Machine-learning estimates (not first-principles results).

[ML-r2SCAN meta-GGA] amorphous SiO2/HfO2 with a mixed-oxide dipole layer (75% La, 25% Ac) (remark: a learned potential made the glass; this method failed a lab check; the HfO2 is largely crystalline): threshold shift = -0.637 V
[ML-r2SCAN+rVV10 with HSE06 band edges] Cu(111) deposited on KBr(110): electron barrier = 2.30 eV
[ML-r2SCAN+rVV10] monoclinic Zr3Pr4Ca3(11-2) surface (C2/m, no. 12): work function = 3.18 eV
[ML-r2SCAN meta-GGA] monoclinic Al3Mn2Ge (P2_1, no. 4): formation energy = -0.16 eV per atom
[ML-DD-RSH-CAM] Sr5Ge2N6 (C2/c), La on Sr's site (remark: further charges may be stable): transition level above valence band (+1/0) = 3.04 eV
[ML-r2SCAN meta-GGA] solid solution of lead in ruthenium at a temperature of 750 K: free energy of segregation to grain boundaries = -1.00 eV
[ML-r2SCAN meta-GGA] orthorhombic Zn2RuP (Cmce, no. 64): predicted band gap = 0.00 eV
[ML-HSE06 hybrid DFT] hexagonal Ta4CN3 (P6_3/mmc, no. 194): predicted band gap = 0.00 eV